{"formula": "Re3Cs3Se4I4", "sg": "Fm-3m", "xc": "ML-r2SCAN+rVV10", "remark": "without LO-TO splitting", "highest zone-center phonon frequency [cm⁻¹]": 290}
{"formula": "Fe2In3Ta21Te10", "sg": "P4/mmm", "xc": "ML-r2SCAN+rVV10", "formation energy [eV per atom]": -0.2}
{"formula": "(10-13) AlTl3Se3 surface", "sg": "P6_3/m", "xc": "ML-r2SCAN", "ionization potential [eV]": 4.8}
{"formula": "Al2YSb5Se8", "sg": "P1", "xc": "ML-r2SCAN+rVV10", "hole mass [m_e]": 0.8}
{"formula": "RhNaF6", "sg": "I222", "xc": "ML-r2SCAN0", "formation energy [eV per atom]": -2.0}
{"formula": "NiMoAs2", "sg": "P6_3/mmc", "xc": "ML-r2SCAN", "bulk modulus [GPa]": 171}
{"formula": "AlSi3N5", "sg": "P21/c", "case": "interstitial H", "xc": "ML-DD-RSH-CAM", "remark": "further charges may be stable", "transition level above valence band (+1/0) [eV]": 4.0}
{"formula": "(2 1 1) Ni4ErAs2 surface", "sg": "P4_2/mnm", "xc": "ML-RPBE", "adsorption energy of N by RPBE [eV]": 0.2}
{"formula": "NaAlSiO4", "sg": "Pc", "xc": "ML-r2SCAN", "static dielectric constant": 5.0}
{"formula": "Au4Sr2Ge3Si", "sg": "P-4m2", "xc": "ML-r2SCAN", "plasma frequency [eV]": 5.1}
{"formula": "In2V9Cr", "sg": "P4/mmm", "xc": "ML-r2SCAN", "formation energy [eV per atom]": 0.0}
{"formula": "In0.9375Ga0.0625P/InP on Hg0.6875Zn0.3125Se(001)", "xc": "ML-HSE06 + spin-orbit coupling", "remark": "this method failed a lab check", "hole barrier from the first layer into the second [eV]": 0.0}
{"formula": "rock-salt MgO(100) grown on orthorhombic MgB7(010)", "xc": "ML-r2SCAN+rVV10", "remark": "this method failed a lab check", "work of separation [J/m²]": 0.9}
{"formula": "Al3Fe2Y", "sg": "C2/m", "xc": "ML-r2SCAN, quasi-harmonic to first order", "mean linear thermal expansion at 300 K by r2SCAN [10⁻⁶/K]": 11}
{"formula": "Hf7Ca2O16", "sg": "P-31m", "xc": "ML-r2SCAN", "shear modulus [GPa]": 79}
{"formula": "AgH2P4", "sg": "Fddd", "xc": "ML-r2SCAN+rVV10", "mean electron effective mass [electron masses]": 0.5}